## amorphous WO₃–Y₂O₃ (71 mol% WO₃, 29 mol% Y₂O₃)
ML-r²SCAN+rVV10 results
remark: a learned potential made the glass
mean coordination of the cations: 5.90

## amorphous ZnO–Y₂O₃ (68.4 mol% ZnO, 31.6 mol% Y₂O₃)
ML-r²SCAN+rVV10 results
remark: a learned potential made the glass
mean coordination of the cations: 5.07

## amorphous Ti43La29Al28 oxide
ML-r²SCAN+rVV10 results
remark: a learned potential made the glass
mean coordination of the cations: 5.83

## amorphous SiO₂–Na₂O–K₂O (50.7 mol% SiO₂, 25.4 mol% Na₂O, 23.9 mol% K₂O)
ML-r²SCAN+rVV10 results
remark: a learned potential made the glass
mean coordination of the cations: 4.98

## amorphous Si₀.₅₁Hf₀.₄₉O₀.₅₈N₀.₉₅
ML-r²SCAN+rVV10 results
remark: a learned potential made the glass
mean coordination of the cations: 4.89

## amorphous La₂O₃–SiO₂–TeO₂ (49.3 mol% La₂O₃, 32.8 mol% SiO₂, 17.9 mol% TeO₂)
ML-r²SCAN+rVV10 results
remark: a learned potential made the glass
mean coordination of the cations: 6.02

## amorphous Hf₀.₈₆Sc₀.₁₄O₁.₂₄N₀.₄₆
ML-r²SCAN+rVV10 results
remark: a learned potential made the glass
mean coordination of the cations: 6.06

## amorphous TeO₂–Nb₂O₅ (79.5 mol% TeO₂, 20.5 mol% Nb₂O₅)
ML-r²SCAN+rVV10 results
remark: a learned potential made the glass
mean coordination of the cations: 4.60

## amorphous SnO₂–ZrO₂–ZnO–Ga₂O₃ (50.8 mol% SnO₂, 26.4 mol% ZrO₂, 21.3 mol% ZnO, 1.5 mol% Ga₂O₃)
ML-r²SCAN+rVV10 results
remark: a learned potential made the glass
mean coordination of the cations: 5.70

## amorphous La₂O₃–Al₂O₃–TiO₂–Nb₂O₅ (47 mol% La₂O₃, 17.4 mol% Al₂O₃, 26.1 mol% TiO₂, 9.6 mol% Nb₂O₅)
ML-r²SCAN+rVV10 results
remark: a learned potential made the glass
mean coordination of the cations: 6.17

## amorphous Ti86Zr14 oxide
ML-r²SCAN+rVV10 results
remark: a learned potential made the glass
mean coordination of the cations: 5.83

## amorphous Ta₂O₅–SiO₂–B₂O₃ (51.6 mol% Ta₂O₅, 41.3 mol% SiO₂, 7.1 mol% B₂O₃)
ML-r²SCAN+rVV10 results
remark: a learned potential made the glass
mean coordination of the cations: 4.90

## amorphous SiO₂–Al₂O₃–ZrO₂ (66.7 mol% SiO₂, 17 mol% Al₂O₃, 16.4 mol% ZrO₂)
ML-r²SCAN+rVV10 results
remark: a learned potential made the glass
mean coordination of the cations: 4.31

## amorphous Ta₂O₅–Al₂O₃ (56 mol% Ta₂O₅, 44 mol% Al₂O₃)
ML-r²SCAN+rVV10 results
remark: a learned potential made the glass
mean coordination of the cations: 5.13

## amorphous Sn35In27Mg20Sb18 oxide
ML-r²SCAN+rVV10 results
remark: a learned potential made the glass
mean coordination of the cations: 5.62

## amorphous SnO₂-Ga₂O₃-In₂O₃ (molar ratio 61.1:23.6:15.3)
ML-r²SCAN+rVV10 results
remark: a learned potential made the glass
mean coordination of the cations: 5.46

## amorphous Co51Ta23Al18Sr8 oxide
ML-r²SCAN+rVV10 results
remark: a learned potential made the glass
mean coordination of the cations: 5.14

## amorphous ZrO₂–BaO (76 mol% ZrO₂, 24 mol% BaO)
ML-r²SCAN+rVV10 results
remark: a learned potential made the glass
mean coordination of the cations: 6.55

## amorphous Al81Mg19 oxynitride with 32% N
ML-r²SCAN+rVV10 results
remark: a learned potential made the glass
mean coordination of the cations: 4.29

## amorphous Si₀.₅₃Nb₀.₃₄B₀.₁₃O₀.₃₈N₁.₁₅
ML-r²SCAN+rVV10 results
remark: a learned potential made the glass
mean coordination of the cations: 4.34

## amorphous TiO₂-SiO₂ (molar ratio 63:37)
ML-r²SCAN+rVV10 results
remark: a learned potential made the glass
mean coordination of the cations: 4.74

## amorphous HfO₂–Lu₂O₃–SiO₂ (92.7 mol% HfO₂, 4.2 mol% Lu₂O₃, 3.1 mol% SiO₂)
ML-r²SCAN+rVV10 results
remark: a learned potential made the glass
mean coordination of the cations: 6.34

## amorphous Si₀.₈₄Al₀.₁Bi₀.₀₆O₀.₅₉N₀.₈₉
ML-r²SCAN+rVV10 results
remark: a learned potential made the glass
mean coordination of the cations: 4.12

## amorphous Zn47In43Ni10 oxide
ML-r²SCAN+rVV10 results
remark: a learned potential made the glass
mean coordination of the cations: 4.82